{"compound": "cubic BaCu3Se3", "space_group": "Pm-3n, no. 223", "method": "ML-r2SCAN+rVV10", "ΔHf [eV/atom]": -0.74}
{"compound": "tetragonal NaS2", "space_group": "I-42d, no. 122", "method": "ML-DFT-r2SCAN", "ΔHf [eV/atom]": -0.69}
{"compound": "Ba2AuIn3Al4", "space_group": "Pm", "method": "ML-DFT-r2SCAN", "ΔHf [eV/atom]": -0.43}
{"compound": "orthorhombic Cd2Pd3S3I8", "space_group": "Imm2, no. 44", "method": "ML-r2SCAN+rVV10", "ΔHf [eV/atom]": -0.37}
{"compound": "triclinic Zr3TiRe4C4O4", "space_group": "P-1, no. 2", "method": "ML-DFT-r2SCAN", "ΔHf [eV/atom]": -1.46}
{"compound": "LuP3O9", "space_group": "Cc", "method": "ML-DFT-r2SCAN", "ΔHf [eV/atom]": -2.73}
{"compound": "monoclinic Ta2ZrCo2Pt2As4", "space_group": "Pm, no. 6", "method": "ML-DFT-r2SCAN", "ΔHf [eV/atom]": -0.58}
{"compound": "orthorhombic YTi2V3N3", "space_group": "Pmm2, no. 25", "method": "ML-DFT-r2SCAN", "ΔHf [eV/atom]": -1.27}